# Learned estimates of DFT results

ML-DFT-r2SCAN predicts that GaSnSbO6 (P-1) (evaluated at temperature T = 300 K) has an isotopically pure lattice thermal conductivity of 19.0 W/(m·K).

ML-DFT-r2SCAN predicts that AgSbTeO2F6 (P21/c) (evaluated at temperature T = 300 K) has an isotopically pure lattice thermal conductivity of 0.62 W/(m·K).

ML-DFT-r2SCAN predicts that Y7Sc24BiO48 (Ia-3) has an average LTC at 300 K excluding isotope scattering, from r2SCAN Boltzmann transport calculations of 4.8 W/(m·K).

ML-DFT-r2SCAN predicts that Al2InBi3S9 (P3m1) has an average LTC at 300 K excluding isotope scattering, from r2SCAN Boltzmann transport calculations of 1.48 W/(m·K).

ML-DFT-r2SCAN predicts that PtBa2O3 (P-3m1) has an average LTC at 300 K excluding isotope scattering, from r2SCAN Boltzmann transport calculations of 3.22 W/(m·K).

ML-r2SCAN+rVV10 predicts that In6BiIrSe7N2 (Pmn21) (at 300 K) has an isotopically pure lattice thermal conductivity of 1.24 W/(m·K).

ML-r2SCAN+U gives Zr2SiO6 (P-1) (evaluated at temperature T = 300 K) an isotopically pure lattice thermal conductivity of 6.5 W/(m·K).

ML-r2SCAN+rVV10 predicts that Cs13K3Ge2Se18 (P4mm) has an average LTC at 300 K excluding isotope scattering, from r2SCAN Boltzmann transport calculations of 0.276 W/(m·K).

ML-r2SCAN+rVV10 predicts that SrSc2Te4 (I-42d) has an average LTC at 300 K excluding isotope scattering, from r2SCAN Boltzmann transport calculations of 0.81 W/(m·K).

ML-r2SCAN+rVV10 predicts that Lu2CdSe4 (I-4) has an average LTC at 300 K excluding isotope scattering, from r2SCAN Boltzmann transport calculations of 2.12 W/(m·K).

ML-r2SCAN+rVV10 gives BaGa2Te2Se2 (Cccm) (evaluated at temperature T = 300 K) an isotopically pure lattice thermal conductivity of 1.70 W/(m·K).

ML-DFT-r2SCAN predicts that SrLu2S4 (Pnma) has an average LTC at 300 K excluding isotope scattering, from r2SCAN Boltzmann transport calculations of 2.98 W/(m·K).

ML-DFT-r2SCAN gives ZnIn2S4 (I-4) an average LTC at 300 K excluding isotope scattering, from r2SCAN Boltzmann transport calculations of 8.2 W/(m·K).

ML-DFT-r2SCAN gives Li3PS4 (I-42m) an average LTC at 300 K excluding isotope scattering, from r2SCAN Boltzmann transport calculations of 6.4 W/(m·K).

ML-r2SCAN+U predicts that RbY3O5 (P21) (at 300 K) has an isotopically pure lattice thermal conductivity of 2.97 W/(m·K).

ML-r2SCAN+rVV10 gives Y4Te3S4 (R3m) (at 300 K) an isotopically pure lattice thermal conductivity of 2.73 W/(m·K).

ML-DFT-r2SCAN gives AgYO2 (R3m) (temperature: 300) an average LTC at 300 K excluding isotope scattering, from r2SCAN Boltzmann transport calculations of 10.7 W/(m·K).

ML-r2SCAN+U predicts that CrPbReO6 (P42nm) (at 300 K) has an isotopically pure lattice thermal conductivity of 3.6 W/(m·K).

ML-DFT-r2SCAN predicts that AlTl3Sb3As (Pa-3) (evaluated at temperature T = 300 K) has an isotopically pure lattice thermal conductivity of 0.89 W/(m·K).

ML-r2SCAN+U gives Mn2InGaO6 (R3) (evaluated at temperature T = 300 K) an isotopically pure lattice thermal conductivity of 7.9 W/(m·K).

ML-r2SCAN+rVV10 gives Na2MgY2Te5 (P3m1) (temperature: 300) an average LTC at 300 K excluding isotope scattering, from r2SCAN Boltzmann transport calculations of 1.62 W/(m·K).

ML-DFT-r2SCAN gives YCdO4 (P-1) (evaluated at temperature T = 300 K) an isotopically pure lattice thermal conductivity of 4.5 W/(m·K).

ML-DFT-r2SCAN predicts that YGa2N3 (Cc) (at 300 K) has an isotopically pure lattice thermal conductivity of 12.9 W/(m·K).

ML-DFT-r2SCAN predicts that KGa2RhAu2S2O12 (P1) has an average LTC at 300 K excluding isotope scattering, from r2SCAN Boltzmann transport calculations of 1.36 W/(m·K).